Estimates from a network trained on simulations for real and hypothetical materials (not simulated directly)

- GaV2Si7AsO23 (space group C2/c): ML-DFT-r2SCAN high-frequency dielectric constant ε∞ (r2SCAN) 2.7
- KPb2P5O15 (space group Pc): ML-DFT-r2SCAN static dielectric constant κ 12
- MnNb9VAu7 (space group P-43n), (100) surface: ML-DFT-r2SCAN work function 4.3 eV
- C6H10SnF8S6 (space group P-1): ML-r2SCAN+rVV10 electron effective mass m* 3 m_e
- InGaAs (87.5% In)/ZnTe heterostructure on InP(001): ML-HSE06 + spin-orbit coupling (remark: this method failed a lab check) valence band offset ΔEv (positive if lower in ZnTe) 0.0 eV
- Mg4VN4 (space group P-1), (011) surface: ML-r2SCAN+rVV10 surface energy γ 1.4 J/m²
- non-crystalline B–Zn–O (31.9 at.% B, 10.1 at.% Zn and 58 at.% O): ML-r2SCAN+rVV10 (remark: a learned potential made the glass) density ρ 2.8 g cm⁻³
- Au2MgS2 (space group P-6m2): ML-DFT-r2SCAN estimated band-gap energy 1.1 eV